ML-r²SCAN predicts that ZrB12 on Si(001), with segregated Ag has a γ_int of 1.46 J m⁻². ML-r²SCAN predicts that Ge(110) with a NbIr₃ overlayer has a γ_int of 0.98 J m⁻². ML-r²SCAN gives AlN(10-10) with an Yb₃Si₅ overlayer a γ_int of 1.86 J m⁻². ML-r²SCAN predicts that CdS(000-1) with a ZrB₁₂ overlayer has a γ_int of 0.95 J m⁻². ML-r²SCAN gives AlAs(001) with a PdSn₃ overlayer a γ_int of 0.70 J m⁻². ML-r²SCAN predicts that GaP(100) with a Cr₃B₄ overlayer has a γ_int of 1.75 J m⁻². ML-r²SCAN predicts that Si(111) with a RhAs overlayer, with interfacial B has a γ_int of 0.30 J m⁻². ML-r²SCAN gives AuCu on ZnO(10-10) a γ_int of 1.20 J m⁻². ML-r²SCAN predicts that BAs(110) with an Er overlayer has a γ_int of -2.60 J m⁻². ML-r²SCAN gives AlN(0001) with a Hf₅Si₃ overlayer a γ_int of 2.11 J m⁻². ML-r²SCAN predicts that LaZn on β-Ga2O3(-201) has a γ_int of -4.42 J m⁻². ML-r²SCAN predicts that RhO2 on AlGaAs2(110) has a γ_int of -5.16 J m⁻². ML-r²SCAN gives NiSi on AlAs(001) a γ_int of 1.46 J m⁻². ML-r²SCAN gives N-terminated diamond(100) with a PdSb₂ overlayer a γ_int of 4.07 J m⁻². ML-r²SCAN gives Ge(110) with a HfZn₂ overlayer a γ_int of 0.50 J m⁻². ML-r²SCAN predicts that GaSb(110) with an In overlayer has a γ_int of 0.25 J m⁻². ML-r²SCAN gives O-terminated diamond(100) with a NiSi overlayer a γ_int of -1.54 J m⁻². ML-r²SCAN gives AlGaSb₂(001) with a ScNiGa₂ overlayer a γ_int of 0.67 J m⁻². ML-r²SCAN predicts that Nb2Se on GaAs(001) has a γ_int of 0.40 J m⁻². ML-r²SCAN gives NbPd3 on AlP(110) a γ_int of 0.65 J m⁻². ML-r²SCAN predicts that CdZnTe₂(001) with a ZrRu overlayer has a γ_int of 0.69 J m⁻². ML-r²SCAN gives Si(100) with a Zr₃Cu₄Si₂ overlayer a γ_int of 0.65 J m⁻². ML-r²SCAN predicts that GaP(100) with an Ag₃Sn overlayer has a γ_int of 0.79 J m⁻². ML-r²SCAN gives AlSb(001) with a NiSb overlayer a γ_int of 0.75 J m⁻². ML-r²SCAN gives ZrGe2 on CdS(0001) a γ_int of -0.88 J m⁻². ML-r²SCAN predicts that β-Ga₂O₃(001) with a Ta₅B₆ overlayer has a γ_int of 1.59 J m⁻². ML-r²SCAN predicts that CdSe(10-10) with an α-FeSi₂ overlayer has a γ_int of 1.80 J m⁻². ML-r²SCAN gives ZnS(001) with a Nb₃In overlayer a γ_int of 0.36 J m⁻². ML-r²SCAN predicts that LaRh2 on GaAs(001) has a γ_int of -0.27 J m⁻². ML-r²SCAN gives GaSb(110) with a TiCu overlayer a γ_int of 0.16 J m⁻². ML-r²SCAN predicts that InP(110) with a ZrB₂ overlayer has a γ_int of 1.48 J m⁻². ML-r²SCAN gives ZnO(0001) with a CuZn overlayer a γ_int of 1.06 J m⁻².